Estimated by a model fitted to DFT

NiAs-type RhTe(10-10)/tetragonal InGaP2(100) [zincblende (110)] by ML-predicted r²SCAN+rVV10 (remark: this method failed a lab check: work of separation) → work of separation 1.32 J/m2
P-3m1 ZrTe2(0001) on P63/mmc ScTe(10-10) by ML-predicted r²SCAN+rVV10 → work of separation 0.26 J/m2
P63/mmc Ti2InN(0001) on C2/m Ga4GeO8(001) by ML-predicted r²SCAN+rVV10 (remark: this method failed a lab check: work of separation) → work of separation 4.37 J/m2
tetragonal NbAs(001)/trigonal CdAs2O6(10-12) by ML-predicted r²SCAN+rVV10 (remark: this method failed a lab check: work of separation) → work of separation 3.27 J/m2
Pm-3m TiTc(100) on P63/mmc Mo2GaC(0001) by ML-predicted r²SCAN+rVV10 → work of separation 5.67 J/m2
cubic V3Ge(100)/trigonal GeO2(10-11) by ML-predicted r²SCAN+rVV10 (remark: this method failed a lab check: work of separation) → work of separation 2.87 J/m2
cubic Mo3Si(100)/tetragonal TaP(001) by ML-predicted r²SCAN+rVV10 → work of separation 5.62 J/m2
tetragonal FePt(001)/kesterite Cu2ZnSnS4(100) by ML-predicted r²SCAN+rVV10 (remark: this method failed a lab check: work of separation) → work of separation 2.7 J/m2
trigonal Ni2In3(0001)/β-PbF2(111) by ML-predicted r²SCAN+rVV10 (remark: this method failed a lab check: work of separation) → work of separation 0.64 J/m2
cubic TmMg(110)/cubic SrPd2(110) by ML-predicted r²SCAN+rVV10 → work of separation 2.86 J/m2
tetragonal TiH2(101)/InSe(0001) (P63/mmc) by ML-predicted r²SCAN+rVV10 (remark: this method failed a lab check: work of separation) → work of separation 0.3 J/m2
bcc Na(100)/orthorhombic PdSi(101) by ML-predicted r²SCAN+rVV10 → work of separation 1.43 J/m2
kagome CoSn(0001)/cubic InAs(100) by ML-predicted r²SCAN+rVV10 (remark: this method failed a lab check: work of separation) → work of separation 2.43 J/m2
monoclinic TaAs2(10-1)/1T-PtTe2(0001) by ML-predicted r²SCAN+rVV10 → work of separation 0.51 J/m2
HfO2(210) (polar orthorhombic hafnia structure) with a Ce(111) overlayer by ML-predicted r²SCAN+rVV10 (remark: this method failed a lab check: a work of adhesion's change between two substrates) → work of separation 1.95 J/m2
MoB2(10−14) (rhombohedral MoB2 structure) with a Co(0001) overlayer by ML-predicted r²SCAN+rVV10 (remark: this method has passed no lab check, and failed one on pairs that react) → work of separation 3.96 J/m2
β-YSF(10-10)/rhombohedral KTbS2(10-14) by ML-predicted r²SCAN+rVV10 → work of separation 0.51 J/m2
orthorhombic ZrTe5(010)/cubic PtAl(111) by ML-predicted r²SCAN+rVV10 → work of separation 1.11 J/m2
rhombohedral B13C2(0001)/cubic YB6(111) by ML-predicted r²SCAN+rVV10 → work of separation 3.37 J/m2
Fm-3m Ir(110) on P-4m2 HgCdTe2(100) [zincblende (110)] by ML-predicted r²SCAN+rVV10 (remark: this method failed a lab check: work of separation) → work of separation 2.35 J/m2
Pnma GeS(100) on Pnma Sn2S3(001) by ML-predicted r²SCAN+rVV10 → work of separation 0.29 J/m2
rhombohedral NaErS2(10-14)/chalcopyrite CaGeN2(001) by ML-predicted r²SCAN+rVV10 → work of separation 1.19 J/m2
antifluorite Ir2P(111)/orthorhombic SrZnO2(001) by ML-predicted r²SCAN+rVV10 (remark: this method failed a lab check: work of separation) → work of separation 1.61 J/m2
Ta2O5(111) (B-type pentoxide structure) with an AgMg(110) overlayer by ML-predicted r²SCAN+rVV10 (remark: this method failed a lab check: a work of adhesion's change between two substrates) → work of separation 1.14 J/m2
cubic SnTe(100)/cubic CaO(100) by ML-predicted r²SCAN+rVV10 → work of separation 0.43 J/m2
trigonal PtS2(0001)/zircon-type NbBO4(100) by ML-predicted r²SCAN+rVV10 → work of separation 0.26 J/m2
hexagonal WN(10-12)/hexagonal Pm(0001) by ML-predicted r²SCAN+rVV10 → work of separation 3.52 J/m2
cubic HfW2(100)/trigonal MgI2(0001) by ML-predicted r²SCAN+rVV10 (remark: this method failed a lab check: work of separation) → work of separation 0.68 J/m2
P-3m1 SrMg2Bi2(10-11) on P212121 KAs(001) by ML-predicted r²SCAN+rVV10 → work of separation 0.45 J/m2
orthorhombic CuTe(001)/hexagonal WC(11-20) by ML-predicted r²SCAN+rVV10 → work of separation 1.23 J/m2
trigonal AlPO4(0001)/trigonal GaAsO4(0001) by ML-predicted r²SCAN+rVV10 → work of separation 2.27 J/m2
R-3m Bi(01-12) on Im-3m Nb(100) by ML-predicted r²SCAN+rVV10 → work of separation 2.97 J/m2